- Ni3MgN4 (P-4m2), (102) surface plane: ML-DFT-r2SCAN surface energy 1.00 J/m2
- GaLiCs2F6 (P-3m1): ML-DFT-HSE06 electronic permittivity 2.12